Estimates, from a fitted model

For each compound: ML-estimated C12 [GPa]; ML-estimated incompressibility [GPa]; ML-estimated volume per atom [Å³]; ML-estimated melting temperature T_m [K]
HfAu₃: 140 168 17.57 1800
SmCo₂B₂C [I4/mmm]: 130 181 11.06 1900
H2Hg: 16 14.6 15.07 300
Sr3BiH3O6: 35 48.2 14.09 1200
FeRu0.99Rh0.01: 150 238 12.77 1900
SO: 6.0 9.1 19.49 290
NiCuO₂: 110 148 9.90 1700
YVS₄: 27 58 22.0 1400
AgIn₀.₅Al₀.₅Te₂: 39 39.4 31.1 1100
CuRuF6: 11 25.0 12.63 740
Fe₀.₄₁Al₀.₅₉F₃: 17 34.6 11.97 1100
Al₀.₈Ni₆.₃₂W₀.₈₃₆C₀.₀₄₄: 170 212 11.41 1600
Rb2SeBr6: 12 16.1 32.4 880
Ti₀.₉₄S₀.₀₆: 80 111 17.14 1700
LuNi₂Au₂C: 130 158 14.18 1500
CoHg: 100 107 15.84 1000